formula	space group	case	theory	ionization energy [eV]
TlGeAsTe3	P21/m	(10-1)-oriented surface, from the bulk band edges	ML-hybrid DFT (HSE06)	4.5